These calculated values have been blurred a little, so none is exact.

Approximate HSE06 | the C<sub>Ga</sub>–C<sub>N</sub> pair in alpha-GaN | metastable transition level above valence band (+2/+1) | -0.10 eV
Here the metastable transition level above valence band (0/-1) for the Ge<sub>Y</sub>–O<sub>i</sub> pair in C-type O<sub>3</sub>Y<sub>2</sub> (remark: Ge_Y–O_i(-1) is lower with its parts further apart) is given by approximate r2SCAN as about 0.85 eV.
Note on the Sr<sub>Hf</sub>–V<sub>O</sub> pair in monoclinic ordered Hf<sub>0.5</sub>Zr<sub>0.5</sub>O<sub>2</sub> (No. 7, an ordered alloy): metastable transition level above valence band (-3/-4) with approximate r2SCAN is 4.23 eV.
Estimated metastable transition level above valence band (+3/+2) for the As<sub>Ge</sub>–V<sub>O</sub> pair in rutile GeO<sub>2</sub> (approximate HSE06): 1.6 eV.
Approximate r2SCAN metastable transition level above valence band (-1/-2) for Mg on Al's site next to interstitial Cu in α-Al2O3 (R-3c) (remark: the host may rearrange around Mg_Al–Cu_i(-2); Mg_Al–Cu_i can rearrange into a lower defect): about 6.16 eV.
Turning to the Al<sub>Si</sub>–Ge<sub>Si</sub> pair in β-N<sub>4</sub>Si<sub>3</sub> (No. 176) (remark: Al_Si–Ge_Si(-3) has rearranged away from the named sites; some electrons of Al_Si–Ge_Si(-3) may be the host's own), the approximate HSE06 metastable transition level above valence band (-2/-3) amounts to about 4.1 eV.
Note that the approximate HSE06 metastable transition level above valence band (-2/-3) for the N<sub>O</sub>–V<sub>Al</sub> pair in α-Al<sub>2</sub>O<sub>3</sub> (remark: N_O–v_Al can rearrange into a lower defect) is 3.13 eV.
At the approximate HSE06 level, the metastable transition level above valence band (-1/-2) for the B<sub>Mg</sub>–Ga<sub>Mg</sub> pair in cubic MgO (No. 225) (remark: B_Mg–Ga_Mg(-2) has rearranged away from the named sites) is about 5.45 eV.
Estimated metastable transition level above valence band (-1/-2) for the Ga<sub>Sn</sub>–Na<sub>Sn</sub> pair in alpha-OSn (approximate r2SCAN): -0.26 eV.
Method: approximate r2SCAN; property: metastable transition level above valence band (+2/+1); structure: the V<sub>Si</sub>–O<sub>i</sub> pair in β-N<sub>4</sub>Si<sub>3</sub> (remark: v_Si–O_i(+2) can rearrange into a lower defect; v_Si–O_i can rearrange into a lower defect); value: 0.26 eV.
If approximate r2SCAN is used for the Si<sub>Y</sub>–V<sub>Y</sub> pair in cubic O<sub>3</sub>Y<sub>2</sub> (remark: the host may rearrange around Si_Y–v_Y(0)), the resulting metastable transition level above valence band (0/-1) is 0.8 eV.
Next is O on N's site next to interstitial H in Si2N2O (Cmc21), where approximate r2SCAN puts the metastable transition level above valence band (+1/0) at about -0.17 eV.
The value we adopt for the approximate PBE0 metastable transition level above valence band (-1/-2) of C<sub>O</sub> in baddeleyite (O<sub>2</sub>Zr) is 3.0 eV.
Here the metastable transition level above valence band (+4/+3) for the V<sub>O</sub>–V<sub>O</sub> pair in tetragonal GeO<sub>2</sub> (remark: v_O–v_O(+4) may not be converged) is given by approximate HSE06 as 1.92 eV.
Evaluating the metastable transition level above valence band (-1/-2) for the V<sub>Sc</sub>–H<sub>i</sub> pair in bixbyite O<sub>3</sub>Sc<sub>2</sub> with approximate PBE0 gives 2.1 eV.
Result for the Cl<sub>C</sub>–N<sub>i</sub> pair in 4H-CSi (No. 186), approximate HSE06 level, metastable transition level above valence band (+1/0): about 0.67 eV.
If you need the metastable transition level above valence band (0/-1) for the Ba<sub>Hf</sub>–C<sub>O</sub> pair in monoclinic HfO<sub>2</sub>, approximate r2SCAN gives about 2.77 eV.
Entry for the Sr<sub>Zr</sub>–Y<sub>Zr</sub> pair in monoclinic O<sub>2</sub>Zr (remark: the host may rearrange around Sr_Zr–Y_Zr(-1)): approximate HSE06 metastable transition level above valence band (-1/-2) = about 2.05 eV.
